Machine-learning estimates, not calculations

compound; symmetry; system; functional; result
diamond-cubic Ge; -; substitutional boron dopant next to a substitutional zinc dopant; ML-estimated HSE06; binding energy (positive if they attract) (between neutral defects) -0.6 eV
beta-Si3N4; -; yttrium dopant on a silicon site next to a zirconium dopant on a silicon site; ML-HSE06; binding energy (positive if they attract) (Y_Si(-1) + Zr_Si(-1) → Y_Si–Zr_Si(-2)) -0.31 eV
CuAu-I ordered InGaAs2; P-4m2; Cl on As's site next to W on In's site, an ordered alloy; ML-estimated HSE06; binding energy (positive if they attract) (between neutral defects) 0.68 eV
wurtzite GaN; P63mc; O on N's site next to interstitial Fe; estimated HSE06; binding energy (positive if they attract) (Fermi level at mid-gap) -0.61 eV
α-quartz GeO2; -; lanthanum dopant on a germanium site next to a titanium dopant on a germanium site; ML-predicted HSE06; binding energy (positive if they attract) (La_Ge(+2) + Ti_Ge(0) → La_Ge–Ti_Ge(+2)) 0.62 eV
β-Ga2O3; C2/m; barium dopant on a gallium site next to nitrogen in an interstitial position; ML-HSE06; binding energy (positive if they attract) (Fermi level at mid-gap) 0.81 eV
HfSiO4; I41/amd; Ge on Hf's site next to interstitial Fe; estimated HSE06; binding energy (positive if they attract) (Ge_Hf(-1) + Fe_i(0) → Ge_Hf–Fe_i(-1)) 1.75 eV
monoclinic HfO2; P21/c; barium dopant on a hafnium site next to nitrogen in an interstitial position; ML-HSE06; binding energy (positive if they attract) (Fermi level at the host's own trapped hole's level) 0.54 eV
ZnGaInO4; P2/m; yttrium dopant on a zinc site next to antisite zinc on the gallium sublattice, ordered alloy phase; ML-predicted HSE06; binding energy (positive if they attract) (Y_Zn(+1) + Zn_Ga(0) → Y_Zn–Zn_Ga(+1)) 0.11 eV
diamond cubic Si; Fd-3m; Te on Si's site next to interstitial Li; ML-predicted HSE06; binding energy (positive if they attract) (Te_Si(+1) + Li_i(+1) → Te_Si–Li_i(+2)) -0.24 eV
2H-MoS2; -; magnesium dopant on a molybdenum site next to hydrogen in an interstitial position; ML-estimated HSE06; binding energy (positive if they attract) (Mg_Mo(-2) + H_i(0) → Mg_Mo–H_i(-2)) 1.37 eV
4H-SiC; P63mc; titanium dopant on a carbon site next to fluorine in an interstitial position; estimated HSE06; binding energy (positive if they attract) (Fermi level at the valence band's top) 1.45 eV